Learned estimates of DFT results for materials that may not exist

| Crystal | Space group | Theory | Result |
|---|---|---|---|
| Ga1 Sc1 Si1 (011) | Cmcm | ML-RPBE | DFT-RPBE COOH adsorption energy -0.8 eV |
| Mn1 S5 Sr2 Zr1 (130) | Cmc2<sub>1</sub> | ML-DFT (r2SCAN) | surface energy γ 0.6 J/m² |